Neural-network predictions for possibly hypothetical materials (not simulated directly)

compound	symmetry	theory	density [g/cm³]
Co3Au5	C2/c	ML-r²SCAN	15.9